Properties predicted by machine learning for possibly hypothetical materials (not first-principles results).

Calculations on the BP(110)–Lu interface with ML-r²SCAN yield a γ_int of -1.7 J/m^2.